Neural-network predictions for possibly hypothetical materials (not simulated directly).

With an ML model of the study of a defect (r2SCAN, against HSE06's band edges), we obtain for an interstitial fluorine atom in cubic magnesium gallium oxide (No. 227) (remark: further charges may be stable) a defect formation energy at mid-gap under the most favorable growth conditions of 3.5 eV.
With an ML model of a dielectric-dependent hybrid + spin-orbit coupling, we obtain for the La₀.₅Y₀.₅Al₀.₇₅In₀.₂₅O₃–YScO₃ heterointerface, strained to SrTiO₃ (001) (remark: this method failed a lab check) a CBO (YScO₃ − La₀.₅Y₀.₅Al₀.₇₅In₀.₂₅O₃) of 0.1 eV.
Calculations on the Al₃Sc(111)/antifluorite-structured Li₂O(111) interface with ML-r2SCAN+rVV10 (remark: this method failed a lab check) yield an ideal work of separation of 0.5 J/m2.
Calculations on C18H4N2O4 (P21/c) with ML-r2SCAN+rVV10 yield a shear modulus of 8 GPa.
With ML-r2SCAN, we obtain for a tetragonal La₂Se(112) slab (No. 129) an E_ads(H) from r2SCAN of -1.0 eV.
With ML-r2SCAN, we obtain for a hexagonal Zr₂AuAl₃(0001) slab (No. 194) a surface energy of 1.8 J/m2.
Calculations on the AlGaSb (43.75% Al)–AlSb heterointerface, strained to In₀.₃₇₅Al₀.₄₃₇₅Ga₀.₁₈₇₅Sb (001) with ML-HSE06 + spin-orbit coupling (remark: this method failed a lab check) yield a CBO (AlSb − Al₀.₄₃₇₅Ga₀.₅₆₂₅Sb) of 0.2 eV.
With ML-HSE06 + spin-orbit coupling, we obtain for the In₀.₁₈₇₅Ga₀.₈₁₂₅As₀.₆₂₅Sb₀.₃₇₅–AlAsP (18.75% P) heterointerface, strained to In₀.₄₃₇₅Al₀.₅₆₂₅As (110) (remark: this method failed a lab check) a CBO (AlAs₀.₈₁₂₅P₀.₁₈₇₅ − In₀.₁₈₇₅Ga₀.₈₁₂₅As₀.₆₂₅Sb₀.₃₇₅) of 0.3 eV.
With ML-HSE06, we obtain for a tungsten atom occupying a niobium lattice site in monoclinic diniobium pentoxide (No. 8) (remark: further charges may be stable) a (0/1-) charge transition level above the VBM of 3.9 eV.
With ML-r2SCAN, we obtain for a tetragonal Ba₂CrPb₂O₇(101) slab (No. 113) an ionization energy of 4.5 eV.
With ML-r2SCAN, we obtain for a crystalline Ti₃TaC₄/HfO₂ stack (remark: a learned potential made the glass; this method failed a lab check) an effective work function of 4.4 eV.
With ML-r2SCAN, we obtain for YCu4P2 (R-3m) a shear modulus of 41 GPa.
Calculations on monoclinic Cs₇Li₃Co₈I₈Br₂₄ (No. 14) with ML-r2SCAN+U+rVV10 yield a ΔEf of -1.0 eV per atom.
With ML-r2SCAN, quasi-harmonic to first order, we obtain for monoclinic VPO₄·2H₂O (No. 14) a r2SCAN-calculated average linear thermal expansivity at T = 300 K of 11 ppm/K.
With ML-r2SCAN+rVV10, we obtain for monoclinic Y₆Pd₂PSe₃ (No. 12) a shear modulus of 39 GPa.
With ML-r2SCAN+rVV10 with HSE06 band edges, we obtain for WN(10-12) (P-6m2) deposited on ScInO₃(10-10) (P6₃cm) (remark: this method failed a lab check) an n-type SBH of 0.4 eV.
Calculations on crystalline MgMo on amorphous Al2O3 with 7 O/nm² between them with ML-r2SCAN (remark: a learned potential made the glass) yield an unrelaxed work of adhesion of 2.5 J/m2.
Calculations on Al3Cr4TiO12 (R-3) with ML-r2SCAN yield a ΔEf of -2.8 eV per atom.
With ML-r2SCAN+rVV10 with HSE06 band edges, we obtain for monolayer GaSe on RhTe2 (remark: this method failed a lab check) an n-type SBH of 1.5 eV.
Calculations on triclinic RbLaLi₂B₂Se₆ (No. 1) with ML-HSE06 yield a static dielectric constant κ of 9.
Calculations on a Sr₃V₂O₈(0001) (R-3m)/Si(110) (Fd-3m) junction with ML-r2SCAN+rVV10 (remark: this method failed a lab check) yield an ideal work of separation of 0.3 J/m2.
Calculations on C19H11Br2YO (P-1) with ML-HSE06 yield an estimated E_gap of 2.8 eV.
With ML-r2SCAN+rVV10 with HSE06 band edges, we obtain for Sb₂Te(0001) (P-3m1) deposited on ScTaO₄(010) (P2/c) (remark: this method failed a lab check) an n-type SBH of 2.2 eV.
With ML-r2SCAN, we obtain for a-B₂O₃–WO₃ (63.9 mol% B₂O₃, 36.1 mol% WO₃) (remark: a learned potential made the glass) a static dielectric constant of 5.3.